Estimated by a model fitted to DFT

According to surrogate HSE, sodium replacing gallium next to a lithium interstitial in zinc-blende GaAs has a binding energy of the complex ((Na_Ga-Li_i)^{-1} from Na_Ga^{-2} + Li_i^{+1}, positive means attraction) of 0.83 eV.

According to ML-predicted r²SCAN, bismuth diffusing interstitially in bixbyite Y2O3 (+3 charge state) has a migration barrier of 1.75 eV.